A fitted model's guesses for real and hypothetical materials:

Within an ML model of a dielectric-dependent hybrid + spin-orbit coupling, the interface of Ba0.5Ca0.5Hf0.25Ti0.75O3 with PbHf0.5Sn0.5O3 on K0.5Ag0.5Nb0.75Sb0.25O3(001) (remark: this method failed a lab check) is found to have a ΔE_c (PbHf0.5Sn0.5O3 relative to Ba0.5Ca0.5Hf0.25Ti0.75O3) of 0.34 eV.
Within an ML model of a dielectric-dependent hybrid + spin-orbit coupling, the interface of SrZrO3 with BaSn0.25Ti0.75O3 on PbHf0.25Sn0.75O3(001) (remark: this method failed a lab check) is found to have a ΔE_c (BaSn0.25Ti0.75O3 relative to SrZrO3) of -1.98 eV.
Within an ML model of a dielectric-dependent hybrid + spin-orbit coupling, the interface of β-Ga2O3 with β-Al1.5In0.5O3 on β-Al1.25In0.5Ga0.25O3(001) (remark: this method failed a lab check) is found to have a ΔE_c (β-Al1.5In0.5O3 relative to β-Ga2O3) of 0.81 eV.
Within an ML model of a dielectric-dependent hybrid + spin-orbit coupling, the interface of K0.5Ag0.5TaO3 with Ca0.5Pb0.5Sn0.5Ti0.5O3 on PbZr0.5Hf0.5O3(001) (remark: this method failed a lab check) is found to have a ΔE_c (Ca0.5Pb0.5Sn0.5Ti0.5O3 relative to K0.5Ag0.5TaO3) of 0.44 eV.
Within an ML model of a dielectric-dependent hybrid + spin-orbit coupling, the interface of KTaO3 with Ba0.5Pb0.5SnO3 on Sr0.5Pb0.5HfO3(001) (remark: this method failed a lab check) is found to have a ΔE_c (Ba0.5Pb0.5SnO3 relative to KTaO3) of -0.54 eV.
Within an ML model of a dielectric-dependent hybrid + spin-orbit coupling, β-In0.5Ga1.5O3/β-AlIn0.25Ga0.75O3 on β-Ga2O3(001) (remark: this method failed a lab check) is found to have a ΔE_c (β-AlIn0.25Ga0.75O3 relative to β-In0.5Ga1.5O3) of 0.87 eV.
Within an ML model of a dielectric-dependent hybrid + spin-orbit coupling, La0.5Bi0.5Ga0.75In0.25O3/PbTi0.5Ge0.5O3 on LaGaO3(001) (remark: this method failed a lab check) is found to have a ΔE_c (PbTi0.5Ge0.5O3 relative to La0.5Bi0.5Ga0.75In0.25O3) of -0.50 eV.
Within an ML model of a dielectric-dependent hybrid + spin-orbit coupling, the interface of β-AlIn0.25Ga0.75O3 with β-Al1.5Ga0.5O3 on β-AlGaO3(010) (remark: this method failed a lab check) is found to have a ΔE_c (β-Al1.5Ga0.5O3 relative to β-AlIn0.25Ga0.75O3) of 0.98 eV.
Within an ML model of a dielectric-dependent hybrid + spin-orbit coupling, the interface of LaAl0.75Sc0.25O3 with Ba0.5Pb0.5Zr0.75Ge0.25O3 on SrHf0.5Ti0.5O3(001) (remark: this method failed a lab check) is found to have a ΔE_c (Ba0.5Pb0.5Zr0.75Ge0.25O3 relative to LaAl0.75Sc0.25O3) of -1.12 eV.
BaTiO3/PbHfO3 on SrZr0.5Ti0.5O3(001) was studied in an ML model of a dielectric-dependent hybrid + spin-orbit coupling (remark: this method failed a lab check), where its ΔE_c (PbHfO3 relative to BaTiO3) equals 0.57 eV.
the interface of Ba0.5Ca0.5Zr0.75Sn0.25O3 with YScS3 on SrHf0.5Ti0.5O3(001) was studied in an ML model of a dielectric-dependent hybrid + spin-orbit coupling (remark: this method failed a lab check), where its ΔE_c (YScS3 relative to Ba0.5Ca0.5Zr0.75Sn0.25O3) equals -0.57 eV.
the interface of Ca0.5Pb0.5TiO3 with BaTiO3 on NdScO3(001) was studied in an ML model of a dielectric-dependent hybrid + spin-orbit coupling (remark: this method failed a lab check), where its ΔE_c (BaTiO3 relative to Ca0.5Pb0.5TiO3) equals -0.16 eV.
KTaO3/NaSbO3 on SrTiO3(001) was studied in an ML model of a dielectric-dependent hybrid + spin-orbit coupling (remark: this method failed a lab check), where its ΔE_c (NaSbO3 relative to KTaO3) equals -1.04 eV.
Within an ML model of a dielectric-dependent hybrid + spin-orbit coupling, the interface of LaSc0.5In0.5O3 with Ba0.5Pb0.5Hf0.75Ge0.25O3 on Ba0.5Pb0.5ZrO3(001) (remark: this method failed a lab check) is found to have a ΔE_c (Ba0.5Pb0.5Hf0.75Ge0.25O3 relative to LaSc0.5In0.5O3) of -1.37 eV.
the interface of β-In0.25Ga1.75O3 with β-Al1.25In0.5Ga0.25O3 on β-Al0.5Ga1.5O3(010) was studied in an ML model of a dielectric-dependent hybrid + spin-orbit coupling (remark: this method failed a lab check), where its ΔE_c (β-Al1.25In0.5Ga0.25O3 relative to β-In0.25Ga1.75O3) equals 0.63 eV.
Within an ML model of a dielectric-dependent hybrid + spin-orbit coupling, the interface of PbHf0.25Ge0.75O3 with Ba0.5Pb0.5TiO3 on Ba0.5Sr0.5TiO3(001) (remark: this method failed a lab check) is found to have a ΔE_c (Ba0.5Pb0.5TiO3 relative to PbHf0.25Ge0.75O3) of -0.33 eV.